Machine-learning estimates, not calculations

Q: What does surrogate r²SCAN+rVV10 give for Cmcm Pd3S(111) on R-3m Bi2Te3(0001) (remark: this method failed a lab check: work of separation)?
A: The work of separation is 1.4 J/m².

Task: estimate the surrogate r²SCAN+rVV10 result for the tetragonal Pt2Si (112)/fcc Cu (110) interface.
Answer: work of separation 2.93 J/m²

Q: What does surrogate r²SCAN+rVV10 give for the hexagonal TaSi2 (10-10)/monoclinic LuNbO4 (22-1) interface (remark: this method failed a lab check: work of separation)?
A: The work of separation is 1.6 J/m².

Task: estimate the surrogate r²SCAN+rVV10 result for P63/mmc PdTe(10-10) on Fm-3m NaBr(100) (remark: this method failed a lab check: work of separation).
Answer: work of separation 0.22 J/m²

Q: What does surrogate r²SCAN+rVV10 give for Im-3m Ta(100) on C2/m Lu2Si2O7(110) (remark: this method failed a lab check: work of separation)?
A: The work of separation is 1.84 J/m².

Task: estimate the surrogate r²SCAN+rVV10 result for the CuAu-type NbIr (110)/monoclinic ScNbO4 (110) interface (remark: this method failed a lab check: work of separation).
Answer: work of separation 2.21 J/m²

Q: What does surrogate r²SCAN+rVV10 give for Pnma Cr3C2(001) on Pca21 CoAsS(100) (remark: this method failed a lab check: work of separation)?
A: The work of separation is 3.14 J/m².

Q: What does surrogate r²SCAN+rVV10 give for the fcc Cu (100)/yellow TlI (111) interface (remark: this method failed a lab check: work of separation)?
A: The work of separation is 0.86 J/m².

Q: What does surrogate r²SCAN+rVV10 give for the cubic HoTl (111)/α-Al (100) interface?
A: The work of separation is 1.9 J/m².

Task: estimate the surrogate r²SCAN+rVV10 result for Fm-3m ScSb(100) on Fm-3m RbCl(100) (remark: this method failed a lab check: work of separation).
Answer: work of separation 0.25 J/m²

Q: What does surrogate r²SCAN+rVV10 give for the tetragonal Zr2Si (101)/tetragonal Nb3B2 (100) interface?
A: The work of separation is 4.13 J/m².

Task: estimate the surrogate r²SCAN+rVV10 result for the orthorhombic Ag2SeO4 (011)/cubic KZnF3 (110) interface.
Answer: work of separation 0.76 J/m²

Q: What does surrogate r²SCAN+rVV10 give for the tetragonal ZrAl3 (101)/tetragonal TiAlN2 (001) [rock salt (100)] interface?
A: The work of separation is 2.15 J/m².

Task: estimate the surrogate r²SCAN+rVV10 result for a Ca (001) coating on LiF (110) (remark: this method failed a lab check: a work of adhesion's change between two substrates).
Answer: work of separation 0.58 J/m²

Task: estimate the surrogate r²SCAN+rVV10 result for the hexagonal TaSi2 (0001)/tetragonal MnGa (001) interface.
Answer: work of separation 3.89 J/m²

Task: estimate the surrogate r²SCAN+rVV10 result for the TaN (10-10) [P-6m2]/cubic antiperovskite Sr3BiN (110) interface (remark: this method failed a lab check: work of separation).
Answer: work of separation 1.06 J/m²

Q: What does surrogate r²SCAN+rVV10 give for the cubic Ta3Al2C (100)/cubic Laves phase YNi2 (100) interface?
A: The work of separation is 4.15 J/m².

Task: estimate the surrogate r²SCAN+rVV10 result for the cubic ScAl3 (111)/hexagonal BaAgSb (0001) interface (remark: this method failed a lab check: work of separation).
Answer: work of separation 0.63 J/m²

Task: estimate the surrogate r²SCAN+rVV10 result for P63/mmc Dy(10-11) on Pnma Ni2Ge(100).
Answer: work of separation 3.26 J/m²

Q: What does surrogate r²SCAN+rVV10 give for the hexagonal MnAs (10-10)/orthorhombic RbO (011) interface (remark: this method failed a lab check: work of separation)?
A: The work of separation is 0.31 J/m².

Q: What does surrogate r²SCAN+rVV10 give for Co(0001) on ZrN(110) (rock salt structure) (remark: this method has passed no lab check, and failed one on pairs that react)?
A: The work of separation is 3.39 J/m².

Q: What does surrogate r²SCAN+rVV10 give for the A15 W (100)/orthorhombic AlGaN2 (010) [wurtzite (10-10)] interface (remark: this method failed a lab check: work of separation)?
A: The work of separation is 3.34 J/m².

Q: What does surrogate r²SCAN+rVV10 give for the bcc Cr (111)/rhombohedral NaInSe2 (01-12) interface (remark: this method failed a lab check: work of separation)?
A: The work of separation is 1.96 J/m².

Q: What does surrogate r²SCAN+rVV10 give for the hexagonal Zr (0001)/hexagonal Ru (10-11) interface?
A: The work of separation is 5.45 J/m².

Task: estimate the surrogate r²SCAN+rVV10 result for the α-Al (110)/hexagonal TaS2 (0001) interface.
Answer: work of separation 1.54 J/m²

Q: What does surrogate r²SCAN+rVV10 give for the orthorhombic PtGe (001)/hexagonal Zn (10-10) interface?
A: The work of separation is 1.74 J/m².

Task: estimate the surrogate r²SCAN+rVV10 result for P63/mmc La(0001) on Pm-3m TiIr3(100).
Answer: work of separation 4.2 J/m²

Task: estimate the surrogate r²SCAN+rVV10 result for P4/mmm FePt(101) on P63/mmc Ti2AlC(0001).
Answer: work of separation 4.76 J/m²

Task: estimate the surrogate r²SCAN+rVV10 result for R-3m PdCoO2(0001) on Fm-3m K2Te(111) (remark: this method failed a lab check: work of separation).
Answer: work of separation 1.48 J/m²

Task: estimate the surrogate r²SCAN+rVV10 result for the pyrite-type PdSb2 (110)/NaCl-type HgPo (100) interface.
Answer: work of separation 0.98 J/m²

Task: estimate the surrogate r²SCAN+rVV10 result for the orthorhombic RuB2 (100)/CrSi2-type TaGe2 (10-11) interface.
Answer: work of separation 2.9 J/m²

Q: What does surrogate r²SCAN+rVV10 give for the cubic TiN (100)/orthorhombic Hf3AlN (001) interface?
A: The work of separation is 1.93 J/m².